Q: What does ML-r2SCAN+rVV10 and r2SCAN give for ZnSnAsP (I2_12_12_1)?
A: The largest shear piezoelectric modulus d is 1.10 pC/N.

Task: estimate the ML-r2SCAN result for Hf6Mg20Sc18Al3Zn (Cmmm).
Answer: electronic density of states at the Fermi level N(E_F) 0.78 per eV per atom

Q: What does ML-r2SCAN give for SrRh6SiSb3 (P1)?
A: The largest principal value of ω_p is 2.79 eV.

Q: What does ML-r2SCAN+rVV10 give for MnCSO3F3 (P1)?
A: The θ_D (from mean phonon frequency) is 921 K.

Task: estimate the ML-r2SCAN result for LiVF6 (C2).
Answer: estimated lowest direct bandgap 3.51 eV

Task: estimate the ML-r2SCAN result for Ti3Cu2Al (P4/mmm).
Answer: elastic constant C66 65.6 GPa

Task: estimate the ML-r2SCAN result for SrAc2MoO6 (P21/c).
Answer: volume per atom 15.5 Å³ per atom

Task: estimate the ML-r2SCAN+rVV10 and r2SCAN result for ordered ZnTe0.5Se0.5 (R3m).
Answer: polaron-renormalised hole mass 0.55 m0

Task: estimate the ML-r2SCAN+rVV10 result for P63/mmc Ti(10-10) on Pm-3m NdZn(111).
Answer: shortest nearest-neighbor distance across the interface 2.56 Å

Q: What does ML-r2SCAN+rVV10 give for B17H12ClAsO5 (P-1)?
A: The cohesive energy per atom is 5.04 eV atom⁻¹.

Q: What does ML-r2SCAN give for CdGe(SO4)3 (R3c)?
A: The largest longitudinal piezoelectric stress constant is 0.22 C/m².

Q: What does ML-r2SCAN give for Li6U6HCl18 (P1)?
A: The bulk modulus of elasticity is 24 GPa.

Task: estimate the ML-r2SCAN result for Al2TaV3O13 (C2/m).
Answer: electron–LO-phonon coupling constant α_e 4.0

Task: estimate the ML-r2SCAN with spin–orbit coupling result for Cs6Ag3Sb2AsSe12 (P31m).
Answer: valence-band spin-splitting constant 0.1057 eV Å

Task: estimate the ML-r2SCAN result for Ti6Mn5Fe (Immm).
Answer: minimum plasma energy ħω_p 4.35 eV

Task: estimate the ML-r2SCAN result for SmVO4 (Cmcm).
Answer: universal elastic anisotropy index 2.83